Estimated by a model fitted to DFT

Crystal	Symmetry	Case	Theory	Remark	Result
monoclinic HfO2	P21/c	P on Hf's site next to interstitial Mn	ML-HSE06	shallow levels aren't counted	+5/+4 charge-state transition energy above the VBM 1.07 eV
2H-WS2	-	nearest-neighbor pair of a W interstitial and La in place of one W atom	ML-predicted HSE06	shallow levels aren't counted	0/-1 level, VBM-referenced 1.1 eV
InGaZnO4	P2/m	Lu on In's site next to a vacancy of Zn, an ordered alloy	estimated HSE06	shallow levels aren't counted	transition level above valence band (+1/0) 1.12 eV
α-quartz GeO2	P3121	C atom occupying an O site paired with a vacancy on the Ge site	ML-HSE06	shallow levels aren't counted	thermodynamic charge transition level (0/-2) from the valence band 4.56 eV
B1 MgO	-	nearest-neighbour pair of one C atom in place of a host O atom and a single Li atom replacing Mg	surrogate HSE06	shallow levels aren't counted	position of the 0/-1 level above the VBM 3.05 eV
bixbyite In2O3	-	single Te atom replacing O as a nearest neighbour of a single Co interstitial	surrogate HSE06	shallow levels aren't counted	ε(+5/+4) referenced to the valence band edge 0.44 eV
diamond cubic Si	Fd-3m	Li_i interstitial beside S on the Si site	ML-HSE06	shallow levels aren't counted	ε(+1/0) referenced to the valence band edge 1.05 eV
wurtzite GaN	-	Zr substituting for Ga next to substitutional Li on the Ga site	surrogate HSE06	shallow levels aren't counted	(0/-1) level measured from the valence band maximum 0.72 eV
CuAu-I ordered InGaAs2	P-4m2	phosphorus at an arsenic site paired with the indium vacancy, an ordered alloy	ML-HSE06	shallow levels aren't counted	transition level above valence band (0/-1) 0.07 eV
monoclinic ZrO2	-	1NN complex of an extra O atom between lattice sites with Ga occupying one Zr site	ML-predicted HSE06	shallow levels aren't counted	0/-1 level relative to the VBM 1.46 eV
4H-SiC	-	first-neighbour pair formed by the Co-on-C substitution and P substituting for C	ML-estimated HSE06	shallow levels aren't counted	transition level above valence band (+1/0) 1.51 eV
zircon (ZrSiO4)	-	vacancy on the Zr sublattice as a nearest neighbour of the Sc-on-Si substitution	estimated HSE06	shallow levels aren't counted	transition level above valence band (-4/-5) 2.74 eV